According to ML-r2SCAN, Rh₃BaSi₂ (space group P6/mmm, no. 191) has an elastic shear modulus of 82 GPa. According to ML-r²SCAN+rVV10, ordered Cs₁.₂Rb₁.₈CrSe₃ (space group C2, no. 5) has an elastic shear modulus of 7.5 GPa. At the ML-r²SCAN+U level, Sr8Cd3N8 (space group Fd-3m) shows an elastic shear modulus of 35.0 GPa. At the ML-r2SCAN level, MoBe₃N₄ (space group Pnma, no. 62) shows an elastic shear modulus of 112 GPa. At the ML-r2SCAN level, Hf₂Mg₂ScGe₂ (space group R-3m, no. 166) shows an elastic shear modulus of 51 GPa. At the ML-r2SCAN level, Li₄B₃C₅ (space group P-6m2, no. 187) shows an elastic shear modulus of 142 GPa. At the ML-r²SCAN+U level, HoSbO₄ (space group P-1, no. 2) shows an elastic shear modulus of 78 GPa. According to ML-r2SCAN, Ag2Mg3Cl8 (space group C2/m) has an elastic shear modulus of 10.6 GPa. At the ML-PBEsol level, Au₂Rh₂Pt₂LaSr₁₄Ba₁₃ (space group I-4m2, no. 119) shows an elastic shear modulus of 7.8 GPa. According to ML-r2SCAN, TaCo3Ba2 (space group P42nm) has an elastic shear modulus of 16.1 GPa. According to ML-r2SCAN, GaRuCoY₂ (space group Imm2, no. 44) has an elastic shear modulus of 35.2 GPa. At the ML-r2SCAN level, Hf3Al3N (space group Fd-3m) shows an elastic shear modulus of 100 GPa. According to ML-r²SCAN+rVV10, InSmS₃ (space group Pmc2₁, no. 26) has an elastic shear modulus of 34.8 GPa. According to ML-PBEsol, Ta2AuN (space group P63/mmc) has an elastic shear modulus of 94 GPa. According to ML-r2SCAN, VTiLiN₃ (space group Pc, no. 7) has an elastic shear modulus of 141 GPa. At the ML-r2SCAN level, ZnSnBi2Rh4 (space group P4/nmm) shows an elastic shear modulus of 38.7 GPa.